Neural-network predictions for known or invented materials

Ho2Ni3Si5 in Ibam, #72; ML-r2SCAN meta-GGA; resistivity ρ at 300 K 22 μΩ·cm
amorphous Si0.54Al0.24Y0.22O1.47N0.2; ML-r²SCAN+rVV10 (remark: a learned potential made the glass); volumetric mass density 3.3 g/cm³
Sm2Mg3O6 in C2/m, #12; ML-PBE0 (remark: 4f levels left out); predicted E_gap 6.1 eV
amorphous S72Al28; ML-r2SCAN meta-GGA (remark: a learned potential made the glass); static dielectric constant ε0 7.4